# Surrogate-model predictions for possibly hypothetical materials (not simulated directly)

Calculations on GeS monolayer on a HfSiS electrode with ML-r2SCAN+rVV10 yield an energy per unit area to separate the interface into unrelaxed slabs of 0.32 J/m².

With ML-r2SCAN+rVV10, we obtain for PdSe2 monolayer on a graphite electrode an energy per unit area to separate the interface into unrelaxed slabs of 0.33 J/m².

With ML-r2SCAN+rVV10, we obtain for MoSi2N4 monolayer on a ZrC(100) electrode an energy per unit area to separate the interface into unrelaxed slabs of 0.39 J/m².

With ML-r2SCAN+rVV10, we obtain for SnO monolayer on a Sb(0001) electrode an energy per unit area to separate the interface into unrelaxed slabs of 0.24 J/m².

With ML-r2SCAN+rVV10, we obtain for GaTe monolayer on a Ga(010) electrode an energy per unit area to separate the interface into unrelaxed slabs of 0.41 J/m².

With ML-r2SCAN+rVV10, we obtain for monolayer WSSe (S side down) on Ti2CCl2 an energy per unit area to separate the interface into unrelaxed slabs of 0.29 J/m².

Calculations on α-In2Se3 monolayer (tetrahedral In down) on a CoSi2(111) electrode with ML-r2SCAN+rVV10 yield an energy per unit area to separate the interface into unrelaxed slabs of 0.31 J/m².

Calculations on WSSe monolayer (S side down) on a Ta(110) electrode with ML-r2SCAN+rVV10 yield an energy per unit area to separate the interface into unrelaxed slabs of 1.81 J/m².

With ML-r2SCAN+rVV10, we obtain for GaS monolayer on an Al(111) electrode an energy per unit area to separate the interface into unrelaxed slabs of 0.30 J/m².

With ML-r2SCAN+rVV10, we obtain for monolayer TiS3 on VS2 an energy per unit area to separate the interface into unrelaxed slabs of 0.31 J/m².

With ML-r2SCAN+rVV10, we obtain for WSi2N4 monolayer on a TiSe2 electrode an energy per unit area to separate the interface into unrelaxed slabs of 0.29 J/m².

With ML-r2SCAN+rVV10, we obtain for SnSe monolayer on a Ca2N electrode an energy per unit area to separate the interface into unrelaxed slabs of 2.29 J/m².

With ML-r2SCAN+rVV10, we obtain for SnS2 monolayer on a NbC(100) electrode an energy per unit area to separate the interface into unrelaxed slabs of 1.09 J/m².

Calculations on TiS3 monolayer on a Ru(11-20) electrode with ML-r2SCAN+rVV10 yield an energy per unit area to separate the interface into unrelaxed slabs of 5.06 J/m².

Calculations on Sb2Te3 monolayer on a Td-MoTe2 electrode with ML-r2SCAN+rVV10 yield an energy per unit area to separate the interface into unrelaxed slabs of 0.27 J/m².

With ML-r2SCAN+rVV10, we obtain for monolayer SnS on TiN(100) an energy per unit area to separate the interface into unrelaxed slabs of 0.74 J/m².

With ML-r2SCAN+rVV10, we obtain for WSe2 monolayer on an AuIn2(111) electrode an energy per unit area to separate the interface into unrelaxed slabs of 0.39 J/m².

Calculations on monolayer BiOCl on Sb(0001) with ML-r2SCAN+rVV10 yield an energy per unit area to separate the interface into unrelaxed slabs of 0.24 J/m².

Calculations on ZrS2 monolayer on a Ta2Se electrode with ML-r2SCAN+rVV10 yield an energy per unit area to separate the interface into unrelaxed slabs of 0.43 J/m².

With ML-r2SCAN+rVV10, we obtain for monolayer phosphorene on Ir(111) an energy per unit area to separate the interface into unrelaxed slabs of 3.42 J/m².

With ML-r2SCAN+rVV10, we obtain for HfSe2 monolayer on a Pt3Sn(111) electrode an energy per unit area to separate the interface into unrelaxed slabs of 0.82 J/m².

With ML-r2SCAN+rVV10, we obtain for WS2 monolayer on a Cr(100) electrode an energy per unit area to separate the interface into unrelaxed slabs of 2.28 J/m².

Calculations on monolayer SnS on TiTe2 with ML-r2SCAN+rVV10 yield an energy per unit area to separate the interface into unrelaxed slabs of 0.33 J/m².

With ML-r2SCAN+rVV10, we obtain for MoS2 monolayer on a Ta2Se electrode an energy per unit area to separate the interface into unrelaxed slabs of 0.35 J/m².